Surrogate-model predictions

| crystal | theory | remark | result |
|---|---|---|---|
| Fm-3m YP(100) on Fddd TiGe2(111) | ML-predicted r2SCAN+rVV10 | - | ideal work of separation (W_sep) 0.98 J m⁻² |
| CaCd2As2(0001) (P-3m1) with a sodium yttrium sulfide (0001) (R-3m) overlayer | ML-predicted r2SCAN+rVV10 | - | ideal work of separation (W_sep) 0.51 J m⁻² |
| YPt2(100) (Fd-3m) with a Pd4Se(100) (P-421c) overlayer | ML-predicted r2SCAN+rVV10 | - | ideal work of separation (W_sep) 4.13 J m⁻² |
| zirconium trisulfide (001) (P21/m) with a Pd3S(001) (Cmcm) overlayer | ML-predicted r2SCAN+rVV10 | this method failed a lab check: work of separation | ideal work of separation (W_sep) 1.46 J m⁻² |
| Fm-3m PtIn2(111) on P-3m1 CaMg2N2(0001) | ML-predicted r2SCAN+rVV10 | this method failed a lab check: work of separation | ideal work of separation (W_sep) 1.05 J m⁻² |
| Cmmm Ta5B6(010) on I4/mcm Mo2B(101) | ML-predicted r2SCAN+rVV10 | - | ideal work of separation (W_sep) 5.76 J m⁻² |
| sodium chloride (100) (Fm-3m) with a zirconium monogermanide (110) (Pnma) overlayer | ML-predicted r2SCAN+rVV10 | this method failed a lab check: work of separation | ideal work of separation (W_sep) 0.43 J m⁻² |
| YIr2(110) (Fd-3m) with a copper(110) (Fm-3m) overlayer | ML-predicted r2SCAN+rVV10 | - | ideal work of separation (W_sep) 3.61 J m⁻² |
| carbon(110) (diamond structure) covered by CuPd(110) | ML-predicted r2SCAN+rVV10 | this method failed its lab check | separation work 3.57 J m⁻² |
| zirconium disilicide (021) (Cmcm) with a potassium(110) (Im-3m) overlayer | ML-predicted r2SCAN+rVV10 | - | ideal work of separation (W_sep) 1 J m⁻² |
| zinc metatitanate (0001) (R-3) with a ThIr5(0001) (P6/mmm) overlayer | ML-predicted r2SCAN+rVV10 | this method failed a lab check: work of separation | ideal work of separation (W_sep) 2.39 J m⁻² |
| Fd-3m ZnGa2O4(100) on Pnma SrSnO3(010) | ML-predicted r2SCAN+rVV10 | - | ideal work of separation (W_sep) 2.13 J m⁻² |
| B-ended scandium diboride (0001) (aluminium diboride type) covered by niobium(110) | ML-predicted r2SCAN+rVV10 | this method has passed no lab check, and failed one on pairs that react | separation work 7.16 J m⁻² |
| V6Si5(110) (Ibam) with a ditantalum silicide (112) (I4/mcm) overlayer | ML-predicted r2SCAN+rVV10 | - | ideal work of separation (W_sep) 4.34 J m⁻² |
| Ba2NF(10-14) (R-3m) with a distrontium germanide (001) (Pnma) overlayer | ML-predicted r2SCAN+rVV10 | - | ideal work of separation (W_sep) 0.67 J m⁻² |
| I4/m Ti4O5(101) on R-3m CdCl2(0001) | ML-predicted r2SCAN+rVV10 | this method failed a lab check: work of separation | ideal work of separation (W_sep) 1.62 J m⁻² |
| R32 Ni3S2(10-11) on Fm-3m Rh2P(110) | ML-predicted r2SCAN+rVV10 | - | ideal work of separation (W_sep) 1.83 J m⁻² |
| Pt(001) on Ti-ended CaTiO3(010) (orthorhombic perovskite structure) | ML-predicted r2SCAN+rVV10 | this method failed a lab check: a work of adhesion's change between two substrates | separation work 1.38 J m⁻² |
| TiSi-ended pentatitanium trisilicide (10−11) (Mn5Si3 type) covered by rhodium(111) | ML-predicted r2SCAN+rVV10 | this method has passed no lab check, and failed one on pairs that react | separation work 5.11 J m⁻² |
| Fd-3m YIr2(110) on Pm-3m LaPd3(110) | ML-predicted r2SCAN+rVV10 | - | ideal work of separation (W_sep) 3.74 J m⁻² |
| magnesium iodide (0001) (P-3m1) with a boron subarsenide (01-12) (R-3m) overlayer | ML-predicted r2SCAN+rVV10 | - | ideal work of separation (W_sep) 0.14 J m⁻² |
| iridium monosilicide (101) (Pnma) with a ditantalum silicide (112) (I4/mcm) overlayer | ML-predicted r2SCAN+rVV10 | - | ideal work of separation (W_sep) 4.14 J m⁻² |
| P42/mnm CrO2(101) on C2/c LaNbO4(110) | ML-predicted r2SCAN+rVV10 | this method failed a lab check: work of separation | ideal work of separation (W_sep) 1.5 J m⁻² |
| copper gallium sulfide (110) (I-42d) with a copper germanium sulfide (010) (Cc) overlayer | ML-predicted r2SCAN+rVV10 | - | ideal work of separation (W_sep) 1.37 J m⁻² |